WRh6Zn5 (Cmmm) by ML-DFT-r2SCAN → formation energy from the elements -0.44 eV per atom
Ir3As2Te (P2_1/c) by ML-DFT (LDA) → formation energy from the elements -0.19 eV per atom
Cu2GeBi2PSe (Pmn2_1) by ML-r²SCAN+rVV10 → formation energy from the elements -0.06 eV per atom
Mn2CoPt3 (P-3m1) by ML-DFT-r2SCAN → formation energy from the elements -0.48 eV per atom
Cu2GeO3 (Pnma) by ML-DFT-r2SCAN → formation energy from the elements -1.04 eV per atom
Y3C2N2 (P2_1/m) by ML-DFT-r2SCAN → formation energy from the elements -1.17 eV per atom
LaCr3O6 (Cmcm) by ML-r²SCAN+U → formation energy from the elements -2.75 eV per atom
RbLiCr2O4 (P2_1/c) by ML-r²SCAN+U → formation energy from the elements -2.20 eV per atom
ZrSF2 (Pnma) by ML-r²SCAN+rVV10 → formation energy from the elements -3.19 eV per atom
NiFe14Ga (Pm-3m) by ML-DFT-r2SCAN → formation energy from the elements -0.03 eV per atom
BaCuO3 (Pm-3m) by ML-DFT-r2SCAN → formation energy from the elements -1.46 eV per atom
Sr3WO6 (tristrontium tungstate) (P-6m2) by ML-r²SCAN+U → formation energy from the elements -2.92 eV per atom